At the ML-r2SCAN meta-GGA level, Lu15RuW8O48 (P2, #3) shows a second-order elastic constant C44 of 80 GPa. According to ML-r2SCAN meta-GGA, Sr2TiZr2 (P4/mbm, #127) has a second-order elastic constant C44 of 25 GPa. According to ML-r2SCAN meta-GGA, TeNi3 (I4/mmm, #139) has a second-order elastic constant C44 of 38 GPa. According to ML-r2SCAN meta-GGA, Sr2CaPt (Pnma) has a second-order elastic constant C44 of 14 GPa. At the ML-r2SCAN meta-GGA level, La3Ce3MgO8 (R-3m, #166) shows a second-order elastic constant C44 of 58 GPa. According to ML-r2SCAN meta-GGA, W2TaIrB3 (Cmcm) has a second-order elastic constant C44 of 208 GPa. At the ML-r2SCAN+rVV10 level, Ag3SbSe2S2 (C2, #5) shows a second-order elastic constant C44 of 15 GPa. At the ML-r2SCAN meta-GGA level, ScNiPt2Cu2Al2 (P-4m2, #115) shows a second-order elastic constant C44 of 75 GPa. According to ML-r2SCAN+rVV10, Np5Te8 (C2/m, #12) has a second-order elastic constant C44 of 22 GPa. According to ML-r2SCAN meta-GGA, Hg2OsO5 (Pnma, #62) has a second-order elastic constant C44 of 18 GPa. According to ML-r2SCAN meta-GGA, KPd2Cu3 (P6/mmm, #191) has a second-order elastic constant C44 of 41 GPa. At the ML-r2SCAN+rVV10 level, Ba3SnIn (Cmcm, #63) shows a second-order elastic constant C44 of 12 GPa. At the ML-r2SCAN meta-GGA level, VNi5Ge3 (P63/mcm, #193) shows a second-order elastic constant C44 of 50 GPa. According to ML-r2SCAN meta-GGA, MoAl4Cu (C2/m) has a second-order elastic constant C44 of 101 GPa. According to ML-r2SCAN meta-GGA, Y9TiCo5GeAu4 (Pmma, #51) has a second-order elastic constant C44 of 40 GPa. At the ML-r2SCAN meta-GGA level, FeRe2 (Cmcm) shows a second-order elastic constant C44 of 154 GPa. At the ML-r2SCAN meta-GGA level, MoNiRhPt (I-4m2, #119) shows a second-order elastic constant C44 of 159 GPa. At the ML-r2SCAN meta-GGA level, ZrO(SO3) (Pca21, #29) shows a second-order elastic constant C44 of 35 GPa. At the ML-r2SCAN meta-GGA level, SrLa2Zr6Ge12 (Immm, #71) shows a second-order elastic constant C44 of 54 GPa. At the ML-r2SCAN meta-GGA level, CdSn19Ir3Au8 (P-31m, #162) shows a second-order elastic constant C44 of 26 GPa. At the ML-r2SCAN+U level, NaMn2FeO6 (P63/mcm) shows a second-order elastic constant C44 of 16 GPa. According to ML-r2SCAN meta-GGA, ScRu2Ga (Cmcm, #63) has a second-order elastic constant C44 of 74 GPa. According to ML-r2SCAN+rVV10, C7H15NaO7Ti (P21, #4) has a second-order elastic constant C44 of 9 GPa. According to ML-r2SCAN+U, V3O5 (Cc, #9) has a second-order elastic constant C44 of 98 GPa. According to ML-r2SCAN meta-GGA, MgFePt4Ga2 (P4/mmm) has a second-order elastic constant C44 of 78 GPa. According to ML-r2SCAN+rVV10, La13Fe2Te18Rh5 (Pm) has a second-order elastic constant C44 of 29 GPa. At the ML-r2SCAN meta-GGA level, LaAl6Si2 (P4/mmm, #123) shows a second-order elastic constant C44 of 35 GPa. According to ML-r2SCAN meta-GGA, TaNiRuIr (I-4m2, #119) has a second-order elastic constant C44 of 182 GPa. According to ML-r2SCAN meta-GGA, Ca2Mg3B2SeN4O3 (C2/c, #15) has a second-order elastic constant C44 of 30 GPa. At the ML-r2SCAN meta-GGA level, LaRu5Ga4 (P4/mmm, #123) shows a second-order elastic constant C44 of 72 GPa. According to ML-r2SCAN meta-GGA, La3Co3Bi (P21/m, #11) has a second-order elastic constant C44 of 24 GPa. At the ML-r2SCAN meta-GGA level, Ca2HfSnN4 (P2/m, #10) shows a second-order elastic constant C44 of 111 GPa.